Values estimated by a neural network (not simulated directly)

[ML-r²SCAN] Al2CS (I-42d): mean sound speed = 5.87 km/s